crystal	space group	system	method	surface energy [J/m2]
(100) NiSiAs surface	Pca2$_{1}$	-	ML-r2SCAN+rVV10	1.28
Ir2HfAl	I4/mmm	(001) surface	ML-r²SCAN	2.60